A fitted model's guesses for possibly hypothetical materials

## HgGaH3 (P21)
ML-r2SCAN+rVV10 shifted to the HSE06 gap results
birefringence value (Δn) at λ = 589 nm: 0.65